A fitted model's guesses for materials that may not exist:

According to ML-r2SCAN+rVV10 with HSE06 band edges, Pmmn Cu₃Sn(100) on Cmcm BaZnOS(010) (remark: this method failed a lab check) has an n-type Schottky barrier of 1.00 eV.